- Mn2Ir (I4/mmm, No. 139): ML-DFT (r2SCAN) modulus of rigidity (G) 99 GPa
- Zr5NbMo4 (R-3m, No. 166): ML-DFT (r2SCAN) modulus of rigidity (G) 31.2 GPa